Estimated by a model fitted to DFT

compound  functional  remark  work of separation [J/m²]
AgAlTe2(110) [I-42d]/ZnF2(101) [P42/mnm]  ML-predicted r²SCAN+rVV10  -  0.7
WN(10-10) [P-6m2]/Rb2PtS2(011) [Immm]  ML-predicted r²SCAN+rVV10  this method failed a lab check: work of separation  0.56
Bi(0001) in contact with Co-ended FeSi-structured CoSi(111)  ML-predicted r²SCAN+rVV10  this method has passed no lab check, and failed one on pairs that react  0.99
CuAlS2(101) [I-42d]/Se(10-10) [P3121]  ML-predicted r²SCAN+rVV10  -  0.39
Mo3B2(100) [P4/mbm]/V2GaC(10-10) [P63/mmc]  ML-predicted r²SCAN+rVV10  -  3.27
InSe(0001) [P-6m2]/SrHCl(001) [P4/nmm]  ML-predicted r²SCAN+rVV10  -  0.18
Ru(0001) on W-ended W2B(001) (CuAl2 structure)  ML-predicted r²SCAN+rVV10  this method has passed no lab check, and failed one on pairs that react  6.23
PtGe(101) [Pnma]/MgF2(110) [P42/mnm]  ML-predicted r²SCAN+rVV10  this method failed a lab check: work of separation  0.42
Cs2SnCl6(110) [Fm-3m]/RbDyS2(0001) [R-3m]  ML-predicted r²SCAN+rVV10  -  0.24
P4/nmm ThOSe(001) on Pnnm FeAs2(101)  ML-predicted r²SCAN+rVV10  -  1.13
PtSn2(111) [Fm-3m]/KH(100) [Fm-3m]  ML-predicted r²SCAN+rVV10  this method failed a lab check: work of separation  0.6
Nb3Se4(10-10) [P63/m]/NbO(110) [Pm-3m]  ML-predicted r²SCAN+rVV10  -  1.4
NiAl(110) [Pm-3m]/BaMgF4(010) [Cmc21]  ML-predicted r²SCAN+rVV10  this method failed a lab check: work of separation  0.67
Im-3m Mo(110) on Fm-3m Li2Te(111)  ML-predicted r²SCAN+rVV10  this method failed a lab check: work of separation  0.98
P63/mmc Zr(10-10) on I4/mcm CuAl2(211)  ML-predicted r²SCAN+rVV10  -  3.33
ThSe2(101) [Pnma]/InPS4(100) [I-4]  ML-predicted r²SCAN+rVV10  -  0.42
LaCuO3(01-12) [R-3c]/BeS(100) [F-43m]  ML-predicted r²SCAN+rVV10  this method failed a lab check: work of separation  2.25
Pnma Ir3Si4(100) on Cmc21 Ge2ON2(110)  ML-predicted r²SCAN+rVV10  this method failed a lab check: work of separation  2.35
Ag(110) [Fm-3m]/KYS2(10-14) [R-3m]  ML-predicted r²SCAN+rVV10  this method failed a lab check: work of separation  0.87
Pm-3m LuPd(110) on R-3m PtCoO2(0001)  ML-predicted r²SCAN+rVV10  -  5.34
AlB2(10-11) [P6/mmm]/NdGa2(10-11) [P6/mmm]  ML-predicted r²SCAN+rVV10  -  2.41
FeB(001) [Pnma]/PdGe(011) [Pnma]  ML-predicted r²SCAN+rVV10  -  2.22
Co(100) [Fm-3m]/BaZrN2(001) [P4/nmm]  ML-predicted r²SCAN+rVV10  this method failed a lab check: work of separation  0.85
Cr(110) [Im-3m]/ZnTe(111)B [F-43m]  ML-predicted r²SCAN+rVV10  this method failed a lab check: work of separation  1.73